{"formula": "NaNi2Te3(10-11) surface", "sg": "No. 194", "xc": "ML-r2SCAN", "vacuum work function [eV]": 4.6}
{"formula": "Sc2GeP", "sg": "Cmcm", "case": "(101) surface", "xc": "ML-r2SCAN", "vacuum work function [eV]": 4.0}
{"formula": "Tb2InIr2(211) surface", "sg": "No. 127", "xc": "ML-r2SCAN", "vacuum work function [eV]": 3.6}
{"formula": "Sc2AgAl(331) surface", "sg": "No. 225", "xc": "ML-LDA", "vacuum work function [eV]": 3.8}
{"formula": "Ti2Sn2GeTe(010) surface", "sg": "No. 26", "xc": "ML-r2SCAN", "vacuum work function [eV]": 4.4}
{"formula": "LaSc3Zn2(100) surface", "sg": "No. 123", "xc": "ML-r2SCAN+rVV10", "vacuum work function [eV]": 3.3}
{"formula": "Y2PdPt3Al4", "sg": "P-6m2", "case": "(11-20) surface", "xc": "ML-PBEsol", "vacuum work function [eV]": 4.1}
{"formula": "NbB6(100) surface", "sg": "No. 221", "xc": "ML-r2SCAN", "vacuum work function [eV]": 4.9}
{"formula": "WIr2(011) surface", "sg": "No. 62", "xc": "ML-r2SCAN", "vacuum work function [eV]": 4.9}
{"formula": "Sc2Cr12Mo2PdRh(112) surface", "sg": "No. 62", "xc": "ML-r2SCAN", "vacuum work function [eV]": 4.0}
{"formula": "InSnSe(0001) surface", "sg": "No. 166", "xc": "ML-r2SCAN+rVV10", "vacuum work function [eV]": 4.8}
{"formula": "Co3Al4(110) surface", "sg": "No. 12", "xc": "ML-r2SCAN", "vacuum work function [eV]": 4.4}
{"formula": "Sr5Lu4N8", "sg": "R3m", "case": "(10-11) surface", "xc": "ML-r2SCAN", "vacuum work function [eV]": 2.7}
{"formula": "Zr4Cu3Ga(112) surface", "sg": "No. 123", "xc": "ML-r2SCAN", "vacuum work function [eV]": 4.0}
{"formula": "Zr5Ge3(11-22) surface", "sg": "No. 193", "xc": "ML-r2SCAN+rVV10", "vacuum work function [eV]": 3.8}
{"formula": "Si3Cu(001) surface", "sg": "No. 129", "xc": "ML-r2SCAN", "vacuum work function [eV]": 4.5}
{"formula": "Y2ScTe4(010) surface", "sg": "No. 12", "xc": "ML-r2SCAN", "vacuum work function [eV]": 3.9}
{"formula": "Fe3Be4Si(112) surface", "sg": "No. 139", "xc": "ML-r2SCAN", "vacuum work function [eV]": 4.6}
{"formula": "CaZn3Si2", "sg": "C2/m", "case": "(100) surface", "xc": "ML-r2SCAN", "vacuum work function [eV]": 3.9}
{"formula": "U2Zn2Te(11-24) surface", "sg": "No. 187", "xc": "ML-r2SCAN+rVV10", "vacuum work function [eV]": 3.5}
{"formula": "V3Ta(210) surface", "sg": "No. 223", "xc": "ML-r2SCAN", "vacuum work function [eV]": 4.1}
{"formula": "Y2Au3Sn2(10-17) surface", "sg": "No. 166", "xc": "ML-r2SCAN", "vacuum work function [eV]": 3.9}
{"formula": "La3NbFeB2W", "sg": "P-1", "case": "(010) surface", "xc": "ML-r2SCAN", "vacuum work function [eV]": 2.6}
{"formula": "Zr3Co2Pd2In2Sb(100) surface", "sg": "No. 119", "xc": "ML-r2SCAN+rVV10", "vacuum work function [eV]": 4.1}